Estimates for ideal, clean interfaces

Crystal & Functional & Remark & Interfacial work of separation [J/m²] \\
\hline
SrGa4 (101) [I4/mmm]/Ni3Ge (111) [Pm-3m] interface & ML-r²SCAN+rVV10 & - & 2.73 \\
SrMg2Bi2 (0001) [P-3m1]/NaBiO3 (0001) [R-3] interface & ML-r²SCAN+rVV10 & - & 1.9 \\
Sr2Ge (100) [Pnma]/HfO2 (001) [Pbca] interface & ML-r²SCAN+rVV10 & - & 1.21 \\
Re (0001)/NiGe (111) & ML-r²SCAN+rVV10 & this method has passed no lab check, and failed one on pairs that react & 3.93 \\
CdS (110) [F-43m]/ScNiSb (100) [F-43m] interface & ML-r²SCAN+rVV10 & - & 1.13 \\
P63/mmc Mo2GaC(0001) on R-3m LiPb(11-20) & ML-r²SCAN+rVV10 & - & 2.63 \\
P63/mmc InSe(0001) on Pbam Pb3O4(110) & ML-r²SCAN+rVV10 & - & 0.26 \\
Sc (0001)/C49-structured TiSi2 (111) & ML-r²SCAN+rVV10 & this method has passed no lab check, and failed one on pairs that react & 3.44 \\
Fd-3m Ti2C(100) on P63/mmc PdTe(10-10) & ML-r²SCAN+rVV10 & - & 2.22 \\
La2Zr2O7 (110) [Fd-3m]/YF3 (101) [Pnma] interface & ML-r²SCAN+rVV10 & - & 0.69 \\
MoO2 (001) [P42/mnm]/Co2Si (001) [Pnma] interface & ML-r²SCAN+rVV10 & - & 2.4 \\
R-3m Ti8C5(01-12) on I4/mcm SrS2(001) & ML-r²SCAN+rVV10 & this method failed a lab check: work of separation & 3.22 \\
Ca3BiN (110) [Pm-3m]/ScAlN2 (110) [Pmc21] [wurtzite (10-10)] interface & ML-r²SCAN+rVV10 & - & 1.56 \\
Sb2Te (0001) [P-3m1]/Pt3Ge (101) [I4/mcm] interface & ML-r²SCAN+rVV10 & - & 1.44 \\
TlBiTe2 (10-14) [R-3m]/CdTe (100) [F-43m] interface & ML-r²SCAN+rVV10 & - & 0.56 \\
NbAu2 (11-20) [P6/mmm]/SrMnO3 (100) [Pm-3m] interface & ML-r²SCAN+rVV10 & this method failed a lab check: work of separation & 3.11 \\
ScSi (111) [Cmcm]/RbSmO2 (10-14) [R-3m] interface & ML-r²SCAN+rVV10 & this method failed a lab check: work of separation & 0.92 \\
Pm-3m TmMg(110) on Pm-3m Pd3Sn(100) & ML-r²SCAN+rVV10 & - & 4.05 \\
Pm-3m ErMg(100) on I4/mmm Mn3Ga(001) & ML-r²SCAN+rVV10 & - & 2.81 \\
Fd-3m SrPd2(111) on R-3m HgIn(01-12) & ML-r²SCAN+rVV10 & - & 2.09 \\
NiSb (10-11) [P63/mmc]/Sr2In2O5 (100) [Ima2] interface & ML-r²SCAN+rVV10 & this method failed a lab check: work of separation & 1.99 \\
Ag (111) [Fm-3m]/Ca2Si (011) [Pnma] interface & ML-r²SCAN+rVV10 & this method failed a lab check: work of separation & 1.37 \\
Sn (101) [I41/amd]/MoSi2 (110) [I4/mmm] interface & ML-r²SCAN+rVV10 & - & 1.72 \\
Pnnm InS(100) on Amm2 BaTiO3(010) & ML-r²SCAN+rVV10 & - & 0.6 \\
Fm-3m VN(100) on R-3m PtCoO2(01-12) & ML-r²SCAN+rVV10 & - & 1.69 \\
CoSn2 (110) [I4/mcm]/YPtSb (110) [F-43m] interface & ML-r²SCAN+rVV10 & this method failed a lab check: work of separation & 1.74 \\
NbIr3 (111) [Pm-3m]/K3As (0001) [P63/mmc] interface & ML-r²SCAN+rVV10 & this method failed a lab check: work of separation & 1.35 \\
AgYTe2 (101) [P-421m]/Cs2O (0001) [R-3m] interface & ML-r²SCAN+rVV10 & - & 0.33 \\
P63/mmc Zr(0001) on Fm-3m InTe(100) & ML-r²SCAN+rVV10 & - & 2.33 \\
CuZn (110)/YVO4 (110) & ML-r²SCAN+rVV10 & this method failed a lab check: a work of adhesion's change between two substrates & 0.57 \\
AlGa3N4 (010) [Cm] [wurtzite (11-20)]/TiO2 (112) [I41/amd] interface & ML-r²SCAN+rVV10 & - & 2.11 \\
Cr (110) [Im-3m]/ZrH2 (101) [I4/mmm] interface & ML-r²SCAN+rVV10 & - & 2.79 \\